Surrogate-model predictions

{"formula": "InGaZnO4", "sg": "P2/m", "case": "La_Zn substitutional defect and substitutional Cd on the In site on neighbouring sites, an ordered alloy", "xc": "surrogate HSE06", "binding energy (positive if they attract) (between neutral defects) [eV]": 2.82}